1. SrCrO4 [Pnma]: ML-r2SCAN shifted to the HSE06 gap Abbe number 19.0
2. Cs3RbRa4Bi4Te4O24 [P-42m]: ML-r2SCAN with independent particles and HSE06's gap Abbe number 15.2
3. CsTlMoWO8 [C2/c]: ML-r2SCAN shifted to the HSE06 gap Abbe number 21.4
4. CH3N4NaO2 [P2_1/c]: ML-r2SCAN+rVV10 shifted to the HSE06 gap Abbe number 34.7
5. C15H12N4O4Mo [P-1]: ML-r2SCAN+rVV10 shifted to the HSE06 gap Abbe number 11.0
6. Zn2Ru(CN)6 [P-31m]: ML-r2SCAN shifted to the HSE06 gap Abbe number 27.8
7. PtMnF6 [P-1]: ML-r2SCAN shifted to the HSE06 gap Abbe number 8.7
8. CH4Li5Cl [Cc]: ML-r2SCAN+rVV10 shifted to the HSE06 gap Abbe number 23.9
9. ZnTaFeO6 [P4_2nm]: ML-r2SCAN+U shifted to the HSE06 gap Abbe number 5.95
10. Ca8P2H16O3 [P-1]: ML-r2SCAN+rVV10 shifted to the HSE06 gap Abbe number 17.2
11. K3SiO3 [R-3m]: ML-r2SCAN+rVV10 shifted to the HSE06 gap Abbe number 27.2
12. BiGa2BO6 [C2/c]: ML-r2SCAN shifted to the HSE06 gap Abbe number 29.3